# ML estimates for known or invented materials

At the ML-r2SCAN+rVV10 with HSE06 band edges level, the LaCuOS(102) [P4/nmm]/Sr3SiO(100) [Pnma] interface shows a valence offset (film less substrate) of -1.86 eV.